Surrogate-model predictions

Within estimated HSE06, Al on Hf's site next to interstitial Co in HfO2 in Pca21 is found to have a complex binding energy for Fermi level in the middle of the gap (isolated defects minus complex) of 1.03 eV. Within ML-predicted HSE06, the chlorine–iron complex (Cl_i–Fe_i) in germanium-I is found to have a complex binding energy for Fermi level in the middle of the gap (isolated defects minus complex) of 0.43 eV. Within ML-predicted r2SCAN, vacancy-mediated tantalum diffusion on the carbon sublattice in 3C-silicon carbide (q = 0) is found to have a migration barrier of 5.32 eV. Zn migration by the vacancy mechanism in Ga2O3 in C2/m (β-phase, on Ga's site, paired with a vacancy of Ga, charge -3) was studied in ML-estimated HSE06, where its migration barrier equals 2.18 eV. The copper–lithium complex (Cu_i–Li_i) in wurtzite gallium nitride in P63mc was studied in ML-predicted HSE06 (remark: shallow levels aren't counted), where its ε(2+/0) − Ev equals 2.58 eV. Cobalt hopping between interstitial positions in tetragonal tin monoxide (q = 0) was studied in surrogate r2SCAN, where its migration barrier equals 0.59 eV. Within estimated HSE06, the lanthanum–oxygen complex (La_Zr–O_i) in ordered Hf0.5Zr0.5O2 in Pc (long-range-ordered alloy) (remark: shallow levels aren't counted) is found to have an ε(1+/1−) − Ev of 1.19 eV. Within estimated HSE06, the aluminum–niobium complex (Al_Zn–Nb_Zn) in wurtzite zinc oxide (remark: shallow levels aren't counted) is found to have an ε(4+/3+) − Ev of 1.16 eV. Within estimated HSE06, the chlorine–potassium complex (Cl_N–K_i) in h-boron nitride in P63/mmc (remark: shallow levels aren't counted) is found to have an ε(3+/1+) − Ev of 2.23 eV. Br migration by the interstitial mechanism in SnO2 in P42/mnm (rutile, charge -1) was studied in ML-r2SCAN, where its migration barrier equals 0.32 eV. The carbon–selenium complex (C_O–Se_O) in B1 magnesium oxide was studied in estimated HSE06, where its complex binding energy for C_O•••• + Se_O× -> (C_O–Se_O)•••• (isolated defects minus complex) equals 1.37 eV. The yttrium–fluorine complex (Y_Al–F_i) in alpha-aluminum oxide in R-3c was studied in ML-estimated HSE06, where its complex binding energy for Y_Al× + F_i′ -> (Y_Al–F_i)′ (isolated defects minus complex) equals 0.7 eV. Within ML-predicted HSE06, Ag on Ga's site next to P on Ga's site in zinc-blende GaSb in F-43m is found to have a complex binding energy for Ag_Ga′′ + P_Ga•• -> (Ag_Ga–P_Ga)× (isolated defects minus complex) of 0.96 eV. Pd migration by the interstitial mechanism in CaF2 in Fm-3m (fluorite-type, charge +2) was studied in estimated HSE06, where its migration barrier equals 2.17 eV. Mg on Si's site next to Sc on Hf's site in HfSiO4 in I41/amd was studied in ML-predicted HSE06, where its complex binding energy for Fermi level at the conduction band minimum (isolated defects minus complex) equals -0.71 eV. Within surrogate HSE06, the iron–sodium complex (Fe_Al–Na_Al) in wurtzite aluminum nitride (remark: shallow levels aren't counted) is found to have an ε(1−/2−) − Ev of 1.91 eV. Zirconium hopping between interstitial positions in zincblende zinc selenide (q = +1) was studied in ML-predicted r2SCAN, where its migration barrier equals 1.54 eV. The titanium–tungsten complex (Ti_Ga–W_Ga) in zincblende gallium arsenide in F-43m was studied in ML-HSE06, where its complex binding energy for Ti_Ga• + W_Ga• -> (Ti_Ga–W_Ga)•• (isolated defects minus complex) equals -0.07 eV. The chlorine–zirconium complex (Cl_O–Zr_i) in monoclinic zirconium dioxide was studied in ML-estimated HSE06, where its complex binding energy for Cl_O• + Zr_i•• -> (Cl_O–Zr_i)••• (isolated defects minus complex) equals -0.14 eV. The oxygen–phosphorus complex (O_In–P_In) in bixbyite indium(III) oxide was studied in ML-predicted HSE06 (remark: shallow levels aren't counted), where its ε(3+/2+) − Ev equals 1.64 eV. The aluminum–lithium complex (Al_Ge–Li_Ge) in rutile germania in P42/mnm was studied in ML-estimated HSE06, where its complex binding energy for Al_Ge′ + Li_Ge′ -> (Al_Ge–Li_Ge)′′ (isolated defects minus complex) equals -0.04 eV. The selenium–lithium complex (Se_Si–Li_i) in c-silicon was studied in ML-estimated HSE06 (remark: shallow levels aren't counted), where its ε(1+/0) − Ev equals 1.09 eV. Within estimated HSE06, the beryllium–oxygen complex (Be_Si–O_i) in alpha-quartz silica in P3221 (remark: shallow levels aren't counted) is found to have an ε(1−/2−) − Ev of 4.53 eV. Within ML-predicted HSE06, the gallium–magnesium complex (Ga_Y–Mg_Y) in cubic yttria in Ia-3 (remark: shallow levels aren't counted) is found to have an ε(1+/0) − Ev of 1.07 eV. The arsenic–tin complex (As_La–Sn_La) in hexagonal lanthana was studied in ML-estimated HSE06 (remark: shallow levels aren't counted), where its ε(3+/1+) − Ev equals 2.52 eV. F on Se's site next to a vacancy of W in 2H-WSe2 in P63/mmc was studied in surrogate HSE06, where its complex binding energy for Fermi level in the middle of the gap (isolated defects minus complex) equals 2.18 eV. Within ML-estimated HSE06, the niobium–yttrium complex (Nb_W–Y_W) in 2H-tungsten disulfide in P63/mmc (remark: shallow levels aren't counted) is found to have an Ec − ε(2−/3−) of 0.34 eV. Within ML-estimated HSE06, Al on Mo's site next to In on Mo's site in 2H-MoS2 in P63/mmc is found to have a complex binding energy for Fermi level at the conduction band minimum (isolated defects minus complex) of -1.64 eV. Carbon hopping between interstitial positions in β-silicon nitride (q = +2) was studied in ML-r2SCAN, where its migration barrier equals 1.04 eV. The boron–fluorine complex (B_In–F_i) in CuAu-I ordered In0.5Ga0.5As (long-range-ordered alloy) was studied in ML-predicted HSE06 (remark: shallow levels aren't counted), where its ε(1+/0) − Ev equals 0.23 eV. Vacancy-mediated chromium diffusion on the carbon sublattice in diamond-cubic carbon (q = 0) was studied in ML-estimated r2SCAN, where its migration barrier equals 8.13 eV. Within surrogate HSE06, the carbon–chlorine complex (C_P–Cl_P) in zincblende gallium phosphide (remark: shallow levels aren't counted) is found to have an ε(1+/0) − Ev of 1.67 eV.